Estimates, from a fitted model

Columns: ML-estimated fundamental band gap [eV]; ML-estimated thermal conductivity k [W m⁻¹ K⁻¹]; ML-estimated formation enthalpy [eV atom⁻¹]
tetragonal PrBiAs2O8 (I4_1/amd) | 3.7 2.1 -2.02
NaMgN | 2.2 6.6 -0.54
K2HgH4S2O2 | 2.9 0.9 -0.94
AgHg2Ge0.06Al0.94Te4 | 0.65 0.67 -0.28
tetragonal Eu0.1Lu0.9PO4 (I4_1/amd) | 8.1 7.9 -3.38
TiSb4Fe2I2O19 | 2.5 2.9 -1.54
Co0.25Ba0.75OP0.08 | 1.8 1.4 -2.56
AgH5C3BrNO | 3.4 0.8 -0.27
LiInMo3O8 | 1.4 4.6 -2.05
orthorhombic Mn6La5S7O4 (Imma) | 1.4 1.8 -2.17
Ca6Cr3DyO10F4 | 3.1 2.2 -3.31
Ca9HfS11 | 3.5 3.3 -2.36
C9H6Al2 | 3.2 7.4 0.08
Y3NbMoO10 | 3.3 2.1 -3.25
Zn3Ge(BiSe4)2 | 1.3 0.61 -0.51
MgScCd2AgSe5 | 1.8 0.73 -1.02
monoclinic LiBa2GaSe4 (P2_1/m) | 2.6 1.2 -1.71
La1.2Sr2.7Ir0.15Ru0.85O7.31 | 1.4 1.7 -2.75
Mg0.89Cd0.11Te | 3.1 2.7 -1.01
SrMg2C2 | 1.8 6.8 -0.10
Ba2InTa0.95Nb0.05O6 | 4.1 4.2 -3.02
Cd2Hg2ZnTe1.5Se3.5 (I-4m2) | 0.78 0.8 -0.48
Sn0.8Ca0.2S | 1.2 0.8 -0.85
Pb0.79Sr1.21Sb2Se3O2 | 1.3 0.77 -1.27